Q: What does ML-HSE06 on a learned potential's paths give for S diffusing interstitially in Mg$_3$BeCd$_3$S$_7$ (space group P2$_1$, monoclinic) (path: the easiest)?
A: The migration barrier E$_m$ is 0.63 eV.